Properties predicted by machine learning for materials that may not exist:

At the ML-r²SCAN+U level, monoclinic ZrNb(PO4)2 (No. 12) shows an A^U of 1.69.
At the ML-r2SCAN level, trigonal La2Ta6Ti3CoMo3 (No. 156) shows an A^U of 0.41.
According to ML-r2SCAN, hexagonal Sr9Ca6Ho3ScAl18 (No. 187) has an A^U of 0.074.
According to ML-r2SCAN, monoclinic La8CuPt2 (No. 12) has an A^U of 0.57.
At the ML-r2SCAN level, monoclinic Sc15Al2Zn28Ag14Sb3 (No. 6) shows an A^U of 1.02.
At the ML-r²SCAN+U level, CaMnSi2O6 (C2/c) shows an A^U of 0.53.
At the ML-r2SCAN level, orthorhombic MgZn2Fe2Pd15 (No. 63) shows an A^U of 1.23.
At the ML-r²SCAN+U+rVV10 level, Tl2CrIn2CuCl8 (C2) shows an A^U of 1.06.
At the ML-r2SCAN level, monoclinic CaV4O8 (No. 8) shows an A^U of 1.17.
At the ML-r2SCAN level, tetragonal HfRhIrSc (No. 119) shows an A^U of 0.59.
According to ML-r2SCAN, tetragonal Ga4ZnIn3 (No. 123) has an A^U of 3.4.
At the ML-r2SCAN level, tetragonal Y7Mg13Cu7Pt3 (No. 123) shows an A^U of 1.00.
According to ML-r2SCAN, Sc5S7 (C2/m) has an A^U of 0.41.
At the ML-r2SCAN level, trigonal Ti18AlV2In2Sn (No. 164) shows an A^U of 0.95.
According to ML-r2SCAN, triclinic SrCaZr3B4Rh2 (No. 1) has an A^U of 2.00.
According to ML-r2SCAN, tetragonal Mg2Sc4Si3Sn9 (No. 99) has an A^U of 0.43.